* MgInON (P-1): ML-r²SCAN highest longitudinal phonon frequency at gamma 699 cm-1